A fitted model's guesses for known or invented materials (not first-principles results):

HgMg2O3 (space group #57), temperature: 300 by ML-r2SCAN+rVV10 → Tr(κL)/3 of the isotopically pure material at 300 K (BTE, r2SCAN functional) 9.6 W m⁻¹ K⁻¹
ZnBe3Se4 (space group #160) by ML-r2SCAN meta-GGA → Tr(κL)/3 of the isotopically pure material at 300 K (BTE, r2SCAN functional) 32 W m⁻¹ K⁻¹
Fr2NbSCl5 (space group I4mm), at 300 K by ML-r2SCAN+rVV10 → isotopically pure κph 0.60 W m⁻¹ K⁻¹
NaLi2AsSe4 (space group #121), temperature: 300 by ML-r2SCAN+rVV10 → Tr(κL)/3 of the isotopically pure material at 300 K (BTE, r2SCAN functional) 0.94 W m⁻¹ K⁻¹